Estimates, from a fitted model

# ML-estimated band gap [eV]; ML-estimated elastic modulus E [GPa]
Ca₀.₉Sr₀.₁SnF₆: 7.26 34
K₄PbI₆ (space group R-3c): 3.22 16
Cs₆Sc₂Ga₄Se₁₇: 1.92 29
Li₂MgBr₄: 6.78 35
Cu₃KSn₂O₆: 2.13 90
Cs0.5Rb0.5Cl: 8.11 22
Cs1.89K0.11AgBiBr6: 2.14 23
CsSc₇Se₁₁: 1.27 73
CsLaTe₂: 2.63 36
K0.05B0.95N: 4.81 220
MnFe₂P₃H₄NO₁₄: 2.19 90
Ca₀.₀₃Ba₀.₉₇ZrN₂ (space group P4/nmm): 1.94 110
LaAl0.1Ga0.9O3: 4.63 210
K₂Ca₃Si₃O₁₀: 6.69 100
Pd₀.₉Hg₀.₁F₂: 2.49 56
NaGeAsS4: 2.46 27
Mg1.85Sr0.15PN3: 4.82 210
CdIn₄Sb₄Se: 0.33 52
BaSnP2: 1.33 59
ScRu2BrS5: 0.85 67
SrScAgS3: 2.31 90
Gd₀.₂₅Tb₀.₇₅In₃S₆: 1.30 73
Sr₂V₃S₅O₁₈: 2.39 65
Na₀.₉₅K₀.₀₅Cl: 8.35 34
LaCsSiS₄ (space group P2₁2₁2₁): 4.01 34
Ba₀.₈₅Hg₀.₁₅LaCuSe₃: 2.00 64
Sm₂CdTe₄: 1.11 43
Ba2ZnMoS6: 1.52 54
VOI: 1.71 57
BaSi0.92Ti0.08O3: 4.79 100
MnAs0.2P0.8S3: 2.64 47
BaAl2S4: 5.01 53